Learned estimates of DFT results for materials that may not exist (not first-principles results).

Q: What does ML-r2SCAN+rVV10 give for Sr2Be2PF13 (space group P2_1)?
A: The hole mass is 20.0 m_e.

Task: estimate the ML-r2SCAN+U result for La2PtCrO6 (space group P2_1/c).
Answer: hole mass 2.55 m_e

Task: estimate the ML-r2SCAN+U result for Rb3Cu4AgO8 (space group R-3m).
Answer: hole mass 3.3 m_e

Task: estimate the ML-r2SCAN+rVV10 result for OsInGaAl (space group Pm).
Answer: hole mass 0.48 m_e

Task: estimate the ML-r2SCAN+U result for CaCr3O8 (space group C2/m).
Answer: hole mass 8.1 m_e

Task: estimate the ML-r2SCAN meta-GGA result for MgCd2Se2S (space group P-6).
Answer: hole mass 1.10 m_e

Task: estimate the ML-r2SCAN+rVV10 result for BaSr3Ca2Sb2N2 (space group Pmm2).
Answer: hole mass 0.35 m_e

Q: What does ML-r2SCAN meta-GGA give for HfTiFe2Ir2Al2 (space group P-4m2)?
A: The hole mass is 0.43 m_e.

Task: estimate the ML-r2SCAN meta-GGA result for GeSi2 (space group Imma).
Answer: hole mass 0.282 m_e

Q: What does ML-r2SCAN+rVV10 give for (Si6H4O2)(Si6Br2Au4) (space group Cc)?
A: The hole mass is 0.77 m_e.

Task: estimate the ML-r2SCAN+rVV10 result for C10H15N9Zn (space group P-1).
Answer: hole mass 9.8 m_e

Task: estimate the ML-r2SCAN+rVV10 result for CaCrAsPS6 (space group P-1).
Answer: hole mass 5.9 m_e

Task: estimate the ML-r2SCAN+rVV10 result for RbTl2InCl6 (space group R-3).
Answer: hole mass 3.5 m_e

Task: estimate the ML-r2SCAN meta-GGA result for Al4Ge9SiO26 (space group P-1).
Answer: hole mass 2.21 m_e

Q: What does ML-r2SCAN meta-GGA give for MgTiS3 (space group P2_1/m)?
A: The hole mass is 0.71 m_e.

Task: estimate the ML-r2SCAN meta-GGA result for Mg2GaV3O11 (space group P-1).
Answer: hole mass 7.8 m_e